Estimates, from a fitted model

For each compound: ML-estimated thermal conductivity λ [W m⁻¹ K⁻¹]; ML-estimated formation enthalpy [eV/atom]; ML-estimated mean atomic volume [Å³]; ML-estimated compression modulus [GPa]
AgScSe₂ 1.08 -1.2 22.1 61
SmNaRb₂Cl₆ 0.83 -2.4 30.7 19
Bi₂Rb₃I₆Cl₃ 0.236 -1.1 40.8 14
HfYN₃ 4.98 -1.6 12.54 190
Pd₄DyGe₂ 8.9 -0.79 16.62 140
MgAg2S2 0.63 -0.71 19.07 66
LiLuW₂O₈ 3.05 -2.7 11.79 120
Ga₁.₃Yb₀.₇Si₂O₇ 4.96 -3.0 11.65 150
Hf3Ni3As4 3.33 -0.9 15.62 150
CuLiPO₄ 3.80 -2.1 10.32 73
NaIn2SbS5 0.99 -0.72 23.1 40
Tm₅Y₃O₁₂ (Ia-3d, No. 230) 6.9 -3.9 14.48 150
AsP₂NF₁₀ (Pbca, No. 61) 1.03 -2.4 14.80 11
Ag₂In₄Cd₄Se₈S₃ 0.93 -0.60 26.8 43
Ba0.77K0.23Fe2As2 2.29 -0.58 20.7 62
Y₀.₉₈Sc₀.₀₂VO₄ (I4₁/amd, No. 141) 9.5 -3.2 13.28 130
IrSc₁₆S₁₅ 17.8 -2.1 17.59 110
Ga2Si2O7 7.9 -2.7 10.92 140
TmNiP 14.3 -1.3 16.25 130
La₅Eu₃O₁₂ 3.03 -3.7 16.17 120
CuCr₁.₆₆Sn₀.₃₄S₄ 1.80 -0.76 17.59 90
PbNCl 1.21 -0.34 21.3 39
Mg₂Ge₀.₇₂Si₀.₂₈ 3.89 -0.33 21.6 54
PdNb₂O₆ 5.00 -2.4 11.76 160
RbYTi2S6 1.02 -1.7 24.4 29
KCdBPbO4 1.48 -1.8 15.94 45
CuCr₀.₅Sn₁.₅S₄ 1.08 -0.57 19.92 65
Ni₁₂Ir₂As₇ 6.9 -0.31 12.72 170
Al₅Sm₃O₁₂ 8.3 -3.6 11.13 180
IrSeZr (F-43m, No. 216) 6.3 -1.0 18.18 160
In₂BaI₈ 0.312 -1.0 43.3 12
Eu₂OBr₂ 1.30 -2.7 26.5 37